Machine-learning estimates, not calculations

polar orthorhombic HfO2, single B atom replacing Hf and the Be_Hf substitutional defect on neighbouring sites by ML-estimated HSE06 (remark: shallow levels aren't counted) → transition level above valence band (-3/-4) 5.64 eV
4H-SiC, complex of gallium in place of one silicon atom and lanthanum on the carbon site by ML-estimated HSE06 (remark: shallow levels aren't counted) → transition level above valence band (+1/0) 1.32 eV
HfZrO4 (Pc), La occupying one Hf site with Sb on the Hf sublattice as its nearest neighbour, an ordered alloy by ML-HSE06 (remark: shallow levels aren't counted) → +2/+1 thermodynamic level (from VBM) 0.47 eV